Within ML-r2SCAN, Sr4BiO (Cmcm) is found to have a states at the Fermi level of 0.350 per eV per atom.
La2Au3Ge5 (Cmc21) was studied in ML-r2SCAN, where its states at the Fermi level equals 0.283 per eV per atom.
Within ML-r2SCAN, AlBaF6 (R-3m, rhombohedral) is found to have a states at the Fermi level of 0.580 per eV per atom.
Within ML-r2SCAN, PtGa2Rh3 (P4/mmm, tetragonal) is found to have a states at the Fermi level of 0.75 per eV per atom.
Within ML-r2SCAN, Cu2CaBaGe2 (Cmmm, orthorhombic) is found to have a states at the Fermi level of 0.630 per eV per atom.
TiAlHf2 (P2_1/m, monoclinic) was studied in ML-r2SCAN, where its states at the Fermi level equals 0.75 per eV per atom.
Within ML-r2SCAN, Pb9Al4Ca3O4 (Pm-3m, cubic) is found to have a states at the Fermi level of 0.230 per eV per atom.
Ca2Ru3GaW4 (P-3m1) was studied in ML-r2SCAN, where its states at the Fermi level equals 0.587 per eV per atom.
Within ML-r2SCAN, Pd10Cu14Zn43Sc2 (P-62m, hexagonal) is found to have a states at the Fermi level of 0.312 per eV per atom.
Within ML-r2SCAN, NpBa2N3 (C2/m, monoclinic) is found to have a states at the Fermi level of 0.146 per eV per atom.
Within ML-r2SCAN+rVV10, PtLa3Se2 (Fddd, orthorhombic) is found to have a states at the Fermi level of 0.74 per eV per atom.
Mo3Si5 (P4/mmm, tetragonal) was studied in ML-r2SCAN, where its states at the Fermi level equals 0.173 per eV per atom.